Estimates for ideal, clean interfaces

{"formula": "Sc₃InN(110)/PbSe(100) interface", "xc": "ML-r²SCAN+rVV10", "remark": "this method failed a lab check: work of separation", "work of separation per unit area [J m-2]": 1.6}
{"formula": "ZrTe(112̄0)/Pt(111) interface", "xc": "ML-r²SCAN+rVV10", "work of separation per unit area [J m-2]": 3.5}
{"formula": "Pt₂Si(100)/MoB₂(101̄4) interface", "xc": "ML-r²SCAN+rVV10", "work of separation per unit area [J m-2]": 3.34}
{"formula": "Pnma BaI2(001) on P42/mnm MgF2(101)", "xc": "ML-r²SCAN+rVV10", "work of separation per unit area [J m-2]": 0.46}
{"formula": "Pm-3m ScAl3(110) on P4132 Ta3Al2C(110)", "xc": "ML-r²SCAN+rVV10", "work of separation per unit area [J m-2]": 3.11}
{"formula": "Cd(0001) on SiC(11−20) (4H structure)", "xc": "ML-r²SCAN+rVV10", "remark": "this method failed its lab check", "interface separation energy [J m-2]": 1.41}
{"formula": "LaRu₂(111)/ZrMo₂(111) interface", "xc": "ML-r²SCAN+rVV10", "work of separation per unit area [J m-2]": 4.81}
{"formula": "HfSi(001)/CaGe₂O₅(100) interface", "xc": "ML-r²SCAN+rVV10", "remark": "this method failed a lab check: work of separation", "work of separation per unit area [J m-2]": 2.27}
{"formula": "Ni₂In₃(0001)/Cu₃Ge(100) interface", "xc": "ML-r²SCAN+rVV10", "work of separation per unit area [J m-2]": 1.95}
{"formula": "Cu(110)/Li₂Te(111) interface", "xc": "ML-r²SCAN+rVV10", "remark": "this method failed a lab check: work of separation", "work of separation per unit area [J m-2]": 0.93}
{"formula": "Ti₃SiC₂(101̄2)/cubic GaN(110) interface", "xc": "ML-r²SCAN+rVV10", "remark": "this method failed a lab check: work of separation", "work of separation per unit area [J m-2]": 2.61}
{"formula": "Zr₅Al₃C(101̄0)/Sr₃SiO(100) interface", "xc": "ML-r²SCAN+rVV10", "remark": "this method failed a lab check: work of separation", "work of separation per unit area [J m-2]": 1.21}